Learned estimates of DFT results for possibly hypothetical materials (not first-principles results).

- Fm-3m Al(111) on Pbca ZnAs(100): ML-r²SCAN+rVV10 with HSE06 band edges (remark: this method failed a lab check) electron barrier height 0.8 eV
- Im-3m Nb(111) on F-43m AlAs(100): ML-r²SCAN+rVV10 with HSE06 band edges (remark: this method failed a lab check) electron barrier height 0.9 eV
- MoO$_{3}$(100) with a LiPb(11$\bar{2}$0) overlayer: ML-r²SCAN+rVV10 with HSE06 band edges (remark: this method failed a lab check) electron barrier height 0.2 eV
- AlP(110) with a CoSi(100) overlayer: ML-r²SCAN+rVV10 with HSE06 band edges (remark: this method failed a lab check) electron barrier height 0.8 eV
- MgO(100) with a CrB$_{4}$(101) overlayer, fit 2: ML-r²SCAN+rVV10 with HSE06 band edges (remark: this method failed a lab check) electron barrier height 3.7 eV
- InGaAs$_{2}$(100) [zincblende (110)] with a NbAs$_{2}$(20$\bar{1}$) overlayer: ML-r²SCAN+rVV10 with HSE06 band edges (remark: this method failed a lab check) electron barrier height 0.0 eV
- Sr$_{3}$V$_{2}$O$_{8}$(01$\bar{1}$5) with a MgPd(100) overlayer, fit 2: ML-r²SCAN+rVV10 with HSE06 band edges (remark: this method failed a lab check) electron barrier height 0.7 eV
- Pm-3m MgPd(100) on Cmcm NaAlF4(010): ML-r²SCAN+rVV10 with HSE06 band edges (remark: this method failed a lab check) electron barrier height 2.1 eV
- MgS(100) with a PtSe$_{2}$(0001) overlayer: ML-r²SCAN+rVV10 with HSE06 band edges (remark: this method failed a lab check) electron barrier height 2.7 eV
- P63/mmc Cd(0001) on Cm B4C(010): ML-r²SCAN+rVV10 with HSE06 band edges (remark: this method failed a lab check) electron barrier height 2.2 eV
- ZnSiAs$_{2}$(100) with a Cu$_{3}$Sn(100) overlayer: ML-r²SCAN+rVV10 with HSE06 band edges (remark: this method failed a lab check) electron barrier height 1.2 eV
- BeSiN$_{2}$(010) with a K(110) overlayer: ML-r²SCAN+rVV10 with HSE06 band edges (remark: this method failed a lab check) electron barrier height 3.0 eV
- ZnSb$_{2}$O$_{6}$(100) with a VTc(100) overlayer: ML-r²SCAN+rVV10 with HSE06 band edges (remark: this method failed a lab check) electron barrier height -0.6 eV
- Ca$_{4}$P$_{2}$O(101) with a V$_{2}$GaC(0001) overlayer: ML-r²SCAN+rVV10 with HSE06 band edges (remark: this method failed a lab check) electron barrier height 0.1 eV
- YPO$_{4}$(100) with an Ir(110) overlayer: ML-r²SCAN+rVV10 with HSE06 band edges (remark: this method failed a lab check) electron barrier height 3.8 eV
- Mg$_{2}$Ge(111) with a Mo$_{2}$N(001) overlayer: ML-r²SCAN+rVV10 with HSE06 band edges (remark: this method failed a lab check) electron barrier height 0.0 eV